hexagonal cobalt nickel boride (CoNi4B) (space group P6/mmm) by ML-r²SCAN (remark: without LO-TO splitting) -> highest phonon wavenumber at q = 0 (without LO–TO splitting) 602 cm^-1
film of crystalline HfTiC2 on a-HfSiO4, with 2 interfacial O atoms per nm² by ML-r²SCAN (remark: a learned potential made the glass) -> work of separation with slabs frozen at the interface geometry 2.59 J/m^2
tetragonal strontium molybdenum oxide (SrMoO4) (space group I41/a), C-on-O substitution (C_O), under the most favorable growth conditions for the defect by ML-r2SCAN with HSE06 band edges (remark: further charges may be stable) -> formation energy for EF in the middle of the band gap 3.68 eV
hexagonal hafnium iodide (HfI2) (space group P63/mmc) by ML-r2SCAN and r2SCAN+rVV10 -> static relative permittivity 11.2
Bi2CF2 (space group R-3m) by ML-r2SCAN+rVV10 -> CBM effective mass 0.28 m_e
monoclinic zirconium oxide (ZrO2) (space group P21/c), Cl-on-O substitution (Cl_O), under the most favorable growth conditions for the defect by ML-r2SCAN with HSE06 band edges (remark: further charges may be stable) -> formation energy for EF in the middle of the band gap 0.61 eV
glassy Si0.56Hf0.38Ca0.06O0.97N0.647 by ML-r2SCAN with HSE06's shift (remark: a learned potential made the glass; this method failed a lab check) -> predicted Tauc optical gap 4.17 eV
orthorhombic SrZnOTe(110) surface (space group Pnma), from the bulk band edges by ML-r²SCAN -> ionisation energy 4.98 eV
monoclinic CsYCu2OI4 (space group C2/c) by ML-r²SCAN -> CBM effective mass 1.05 m_e
monoclinic calcium palladium fluoride (Ca3PdF8) (space group P2) by ML-r2SCAN+U -> modulus of rigidity (G) 28.8 GPa
Zr5Sc15S16N4 (space group Immm) by ML-r2SCAN+rVV10 -> ΔEf -2.10 eV/atom
triclinic Lu2NbBiMoO10 (space group P-1) by ML-r²SCAN -> bulk elastic modulus 108 GPa
tetragonal gallium aluminum phosphide (GaAlP2) (space group I-42d), Si-on-Ga substitution (Si_Ga) by ML-HSE06 (remark: further charges may be stable) -> ε(+/0) − Ev 2.25 eV
monoclinic cadmium magnesium selenide (CdMg2Se3) (space group Cc) by ML-r2SCAN and r2SCAN+rVV10 -> static relative permittivity 7.5
rhombohedral intermetallic Zn8Rh(3-2-12) surface (space group R-3) by ML-r²SCAN -> E_vac − EF 4.40 eV
tetragonal calcium magnesium beryllium sulfide (Ca2MgBeS4) (space group I-4), neutral vacant Ca site (Va_Ca), Ca-rich growth conditions by ML-r2SCAN+rVV10 -> energy of formation 6.51 eV
Mg2InCr3S8 (space group Immm) by ML-HSE06 -> high-frequency dielectric constant ε∞ 6.41
TiO2(110) [P42/mnm]/Si3Ge(112) [P-4m2] [diamond structure (110)] by ML-r2SCAN+rVV10 with HSE06 band edges -> barrier height for holes going from the film to the substrate -2.59 eV
orthorhombic Cd2GeP4 (space group Pnma), Li interstitial (Li_i) by an ML model of the study of a defect (r2SCAN, against HSE06's band edges) (remark: further charges may be stable) -> energy of formation of the defect with the Fermi energy at the gap centre, in the growth limit that favours it 0.69 eV
trigonal RbGe3S2 (space group P-3m1) by ML-GW (G0W0 from HSE06) -> predicted energy band gap 1.61 eV
LiHf3N4 (space group R-3m) by ML-HSE06 -> predicted energy band gap 0.00 eV
cubic iron aluminum silicide (Fe4AlSi3) (space group Im-3m), (211) surface by ML-vdW-DF3-opt2 -> E_vac − EF 4.77 eV
monoclinic Y8O2N3(100) surface (space group C2/m) by ML-r²SCAN -> E_vac − EF 3.77 eV
tetragonal GdCu3Bi2Br2O6 (space group P4mm) by ML-r²SCAN -> ε_elec from r2SCAN 6.42